Estimates, from a fitted model

For each compound: ML-estimated forbidden gap [eV]; ML-estimated dielectric constant; ML-estimated shear modulus [gigapascals]
SrZnMgN2 2.17, 17, 64
Al2BrClO2 6.43, 6.4, 29.0
MgHg2ZnTe4 1.00, 14, 15.6
BaBiBrO2 3.48, 14, 19.1
Fe1.8Ni0.2SiO4 3.22, 9, 54
Sc2Si1.94Sn0.06O7 6.30, 9, 78
Zn3SeO2 2.37, 9, 36.7
Au0.3Ti0.7I 1.42, 9, 13.3
NaPbCO3F (space group P-6m2) 4.45, 24, 19.5
K2MgTe2 (space group Ibam) 3.20, 7.8, 7.5
K3InS4 (space group P-43m) 2.78, 7.7, 9.3
Ba2CuMoO6 2.03, 23, 56
BaAg2Ge0.8Si0.2S4 (space group I-42m) 2.14, 11, 18.3
Hf0.95Zr0.05NCl0.7 3.09, 16, 46.3
K8SiSe0.12S5.88 3.06, 7.6, 9.4
Rb3Nd2Ga3Se9 2.33, 11, 13.7
Sr6Ga4B14O33 4.94, 8, 40.2
ordered Al0.125Ga0.875Sb 0.86, 15, 33.0
Ag3MoO4F 3.03, 9, 10.1
Mn2Cr7In3O17 2.43, 12, 75
Sr0.2Ba0.8NbO2N 2.00, 80, 83
Lu2Se3 2.41, 14, 28.7
SrAs2 0.90, 18, 24.1
BO 5.20, 3.8, 41.3